- Te2Tl2Zn in Ibam: ML-r²SCAN+rVV10 hole effective mass 0.47 mₑ
- Br8In3K3Mg in R-3m: ML-r²SCAN+rVV10 hole effective mass 1.78 mₑ
- RbTa3O6(SeO3)2 in Pbcm: ML-r²SCAN hole effective mass 5.5 mₑ
- FrNa2F3 in I4/mmm: ML-r²SCAN hole effective mass 3.3 mₑ
- Ba2Sc4Si3S14 in P31: ML-r²SCAN+rVV10 hole effective mass 2.92 mₑ
- LuO6Sr2Ta in R-3m: ML-r²SCAN hole effective mass 1.85 mₑ
- C13H12FN3O3S in P-1: ML-r²SCAN+rVV10 hole effective mass 11.4 mₑ
- C7H14O6P2 in C2/c: ML-r²SCAN+rVV10 hole effective mass 11.9 mₑ
- Hf2NaO12P3 in R-3c: ML-r²SCAN hole effective mass 2.35 mₑ
- Ba2Cu3S6V in Pnnm: ML-r²SCAN+rVV10 hole effective mass 1.73 mₑ
- Cs2Rb2MnSi2O8 in C2/m: ML-r²SCAN hole effective mass 10.6 mₑ
- F6KMn in C2/m: ML-r²SCAN hole effective mass 6.5 mₑ
- Ge2LaO8Pa in I-4m2: ML-r²SCAN hole effective mass 2.36 mₑ
- Be2GeSiN4 in Pmn21: ML-r²SCAN hole effective mass 1.20 mₑ
- plutonyl sulfate (PuO2(SO4)) in P-1: ML-r²SCAN hole effective mass 8.5 mₑ
- Na2SnGeSe4 in P21/c: ML-r²SCAN+rVV10 hole effective mass 1.06 mₑ
- La2O9Ti3 in I23: ML-r²SCAN hole effective mass 2.78 mₑ
- GaI3Li4O2 in C2/c: ML-r²SCAN+rVV10 hole effective mass 2.05 mₑ
- CaBi2Se4 in Pnma: ML-r²SCAN+rVV10 hole effective mass 0.98 mₑ
- perovskite strontium cerate: ML-r²SCAN hole effective mass 2.19 mₑ
- ordered RaSe0.5S0.5 in R-3m: ML-r²SCAN+rVV10 hole effective mass 1.20 mₑ
- Ge10H20I2Si2 in I4: ML-r²SCAN+rVV10 hole effective mass 2.25 mₑ
- ClRe3Se4 in P-1: ML-r²SCAN+rVV10 hole effective mass 2.02 mₑ
- Dy2O7Re2 in Fd-3m: ML-r²SCAN hole effective mass 1.93 mₑ